| Formula | Theory | Remark | Result |
|---|---|---|---|
| In₀.₇₅Al₀.₂₅P–In₀.₅Ga₀.₅As heterointerface grown on GaAs(001) | ML-HSE06 + spin-orbit coupling | this method failed a lab check | valence band offset of In₀.₇₅Al₀.₂₅P with respect to In₀.₅Ga₀.₅As -0.68 eV |
| In₀.₅₆₂₅Ga₀.₄₃₇₅As–In₀.₈₁₂₅Al₀.₁₈₇₅P heterointerface grown on Zn₀.₀₃Cd₀.₉₇S(001) | ML-HSE06 + spin-orbit coupling | this method failed a lab check | valence band offset of In₀.₅₆₂₅Ga₀.₄₃₇₅As with respect to In₀.₈₁₂₅Al₀.₁₈₇₅P 0.57 eV |
| InAs₀.₇₅P₀.₂₅–In₀.₃₇₅Al₀.₆₂₅As₀.₅Sb₀.₅ heterointerface grown on InAs(001) | ML-HSE06 + spin-orbit coupling | this method failed a lab check | valence band offset of InAs₀.₇₅P₀.₂₅ with respect to In₀.₃₇₅Al₀.₆₂₅As₀.₅Sb₀.₅ -0.17 eV |
| Zn0.5Cd0.5Se/In0.125Al0.5625Ga0.3125As0.375Sb0.625 on InP(110) | ML-HSE06 + spin-orbit coupling | this method failed a lab check | valence band offset of Zn₀.₅Cd₀.₅Se with respect to In₀.₁₂₅Al₀.₅₆₂₅Ga₀.₃₁₂₅As₀.₃₇₅Sb₀.₆₂₅ -1.32 eV |